This document contains no calculations or measurements, only machine-learned estimates of what each named method would give. Some random noise has been added.

Checked the ML-predicted DFT-r2SCAN segregation energy (final minus initial energy as the dopant leaves the semiconductor interior for the best interface site) for the W interstitial sitting between the Ta₂Si film and the SiGe (001) surface (remark: an idealized interface) and got about -2.5 eV.
ML-predicted r2SCAN+rVV10 puts the impurity-modified work of separation for CaF₂ (111) covered first with H impurities at 1.2e15 cm⁻² and then with Pt₃Sn (111) (remark: this method failed a lab check: a work of adhesion's change between two substrates) at 0.35 J/m².
Checked the ML-predicted DFT-r2SCAN solute segregation energy (energy with the dopant at its preferred interface site less that with it in the semiconductor) for the Mn interstitial sitting between the LaSi₂ film and the SiGe (110) surface (remark: an idealized interface) and got about -1.66 eV.
For the binding energy of the complex (> 0 is attractive) for neutral defects for a Fe-on-Hf substitution next to the Si vacancy in zircon-type hafnium orthosilicate, the ML-predicted DFT-HSE06 value is 1.44 eV.
In the ML-predicted DFT-HSE06 description of the dopant-decorated vacancy As3V in diamond cubic Si (Fd-3m) after capturing interstitial Pt, the neutral-interstitial binding energy is about 3.1 eV.
For the pairing energy for neutral defects (isolated defects minus complex) for silver in an interstitial position adjacent to a substitutional vanadium dopant in Si-I, the ML-predicted DFT-HSE06 value is 1.0 eV.
ML-predicted DFT-HSE06 predicts the binding energy (cost of moving the two defects far apart, all species neutral) for the nearest-neighbour configuration of C occupying one Mo site and one Co atom adsorbed on the sheet in MoTe₂ monolayer to be 2.8 eV.
The binding energy (positive if they attract) (between neutral defects) obtained with ML-predicted DFT-HSE06 for Bi on O's site next to Ru on Si's site in ZrSiO4 (I41/amd) is 4.02 eV.
